Estimates, from a fitted model

Columns: ML-estimated polycrystalline bulk modulus [GPa]; ML-estimated melting temperature T_m [kelvins]; ML-estimated volume per atom [Å³]; ML-estimated thermal conductivity [W/m·K]
Al0.8Fe0.2: 114 1232 14.7 9.9
FeCaPF: 83 1555 15.2 4.25
COsO3: 145 1180 10.4 13.8
InLiN2Sr: 96 1451 14.1 6.2
ClAs3: 19.2 599 26 1.68
WCa2BaO6: 116 2355 14.1 1.95
Hg3CeCaO6: 82 1290 15.6 1.45
Be7B3: 148 1686 8.2 76
La1.6Tb0.4Sn5: 57 1354 27 12.3
Ir5Si4 [I41/a]: 246 1768 13.8 20.5
IrCoFeIn: 188 1459 14.2 36.5
Mn4Co: 121 1433 12.5 16.0
Au6Bi2MnO14: 99 1112 13.8 2.68
Pd3S4: 64 1103 18.7 8.1
B4Ir: 276 1890 8.2 30.2
RbPrTe0.6Mo1.4O8: 64 1434 15.6 1.81
RhCoNiFe [P63/mmc]: 192 1556 12.1 79
CeBaSe3: 48.6 1614 30 1.04
LaMn0.9Al0.1O3: 137 2035 12.0 4.75
Eu2MgSb2: 40.4 1503 31 1.23
Sn6Ga6ZrCe3O29: 174 1728 12.0 3.80
CaSmO3: 116 2163 14.6 2.84
Sr2CaCu1.98Cd0.02Bi2O8: 67 1447 14.5 1.80
Fe3V: 168 1595 11.7 27.2
Ag6In5 [C2/c]: 68 653 20 50
SnAsS [P4/nmm]: 35.1 947 24 1.71
Ga0.04Cu1.96O: 113 1469 12.9 4.34
Ni6Y3Te5: 72 1499 20 8.1
SiTe2O6: 40.0 1076 13.9 3.19
CeMn2Zn20 [Fd-3m]: 91 1037 15.5 17.7
Mn4LiAs3O12: 95 1326 12.3 2.70
Co7C3: 239 1326 9.3 8.7